Estimates, from a fitted model

# ML-estimated highest phonon frequency [cm⁻¹]; ML-estimated average volume per atom [Å³]; ML-estimated hardness [GPa]; ML-estimated enthalpy of formation [eV/at.]; ML-estimated room-temperature thermal conductivity [W/mK]
Zr₂IO₁₀: 1000, 15.3, 4.70, -1.71, 2.9
gold yttrium fluoride Au₃Y₅F₁₂: 470, 15.1, 3.81, -3.52, 2.0
LiSb(GeS₃)₃: 480, 24, 1.72, -0.48, 1.2
Zr3IrN: 510, 16.7, 9.1, -1.21, 11
Na₀.₆CoSSe: 380, 19.2, 2.37, -0.64, 2.5
IrN: 650, 10.7, 16.9, 0.20, 80
Cr2MoS6: 440, 17.4, 4.09, -0.83, 16
AuGeTe: 190, 23, 3.33, -0.08, 10